A fitted model's guesses for possibly hypothetical materials (not first-principles results)

compound & space group & theory & formation energy from the elements [eV atom⁻¹] \\
\hline
Zr$_{2}$Fe$_{5}$GaB$_{2}$ & #127 & ML-r2SCAN & -0.26 \\